{"formula": "Ca6GeO8", "sg": "Fm-3m", "xc": "ML-r2SCAN meta-GGA", "electron effective mass [m_e]": 0.47}
{"formula": "CaHf5O11", "sg": "Cmcm, orthorhombic", "xc": "ML-r2SCAN meta-GGA", "electron effective mass [m_e]": 1.65}
{"formula": "MnAs2O4", "sg": "C2/m, monoclinic", "xc": "ML-r2SCAN+rVV10", "electron effective mass [m_e]": 0.91}
{"formula": "NaCuBeCl2", "sg": "P-42c, tetragonal", "xc": "ML-r2SCAN meta-GGA", "electron effective mass [m_e]": 0.48}
{"formula": "RbF", "sg": "Cmcm", "xc": "ML-r2SCAN meta-GGA", "electron effective mass [m_e]": 0.48}
{"formula": "ZnP2O4", "sg": "P42/mbc, tetragonal", "xc": "ML-r2SCAN meta-GGA", "electron effective mass [m_e]": 1.25}
{"formula": "calcium nitride bromide", "sg": "P63/mmc, hexagonal", "xc": "ML-r2SCAN meta-GGA", "electron effective mass [m_e]": 0.62}
{"formula": "K2GeB2H6O9", "sg": "R-3", "xc": "ML-r2SCAN meta-GGA", "electron effective mass [m_e]": 0.55}
{"formula": "GdYNi2O5", "sg": "Pbam, orthorhombic", "xc": "ML-r2SCAN+U", "electron effective mass [m_e]": 2.38}
{"formula": "PbZn2GeO6", "sg": "R3, rhombohedral", "xc": "ML-r2SCAN+U", "electron effective mass [m_e]": 0.218}
{"formula": "Mg8TeS7", "sg": "F-43m, cubic", "xc": "ML-r2SCAN meta-GGA", "electron effective mass [m_e]": 0.274}
{"formula": "KZnAsS4", "sg": "I4/mcm, tetragonal", "xc": "ML-r2SCAN+rVV10", "electron effective mass [m_e]": 0.72}
{"formula": "Cs2GdYS4", "sg": "P-3m1, trigonal", "xc": "ML-r2SCAN+rVV10", "electron effective mass [m_e]": 0.56}
{"formula": "HgAlSbTe", "sg": "R3m, rhombohedral", "xc": "ML-r2SCAN+rVV10", "electron effective mass [m_e]": 0.058}
{"formula": "Ba4Pr2Zn3Se10", "sg": "Cmc21, orthorhombic", "xc": "ML-r2SCAN+rVV10", "electron effective mass [m_e]": 0.50}
{"formula": "C6H6BrN5", "sg": "P21, monoclinic", "xc": "ML-r2SCAN+rVV10", "electron effective mass [m_e]": 6.6}
{"formula": "AuPS4", "sg": "P-1", "xc": "ML-r2SCAN+rVV10", "electron effective mass [m_e]": 1.21}
{"formula": "TlSnBiS3", "sg": "P21/m, monoclinic", "xc": "ML-r2SCAN+rVV10", "electron effective mass [m_e]": 0.29}
{"formula": "SnIn2TeSe3", "sg": "P1, triclinic", "xc": "ML-r2SCAN+rVV10", "electron effective mass [m_e]": 0.41}
{"formula": "Cs2TaOF5", "sg": "Cc, monoclinic", "xc": "ML-r2SCAN meta-GGA", "electron effective mass [m_e]": 17.3}
{"formula": "magnetoplumbite-type CA6", "xc": "ML-r2SCAN meta-GGA", "electron effective mass [m_e]": 0.47}
{"formula": "C19H14NP", "sg": "P-1, triclinic", "xc": "ML-r2SCAN+rVV10", "electron effective mass [m_e]": 5.9}
{"formula": "Zn3Ni6HgTe9O28", "sg": "P-1", "xc": "ML-r2SCAN+U", "electron effective mass [m_e]": 3.9}
{"formula": "Ca2CdZnO2Se2", "sg": "P21, monoclinic", "xc": "ML-r2SCAN meta-GGA", "electron effective mass [m_e]": 0.271}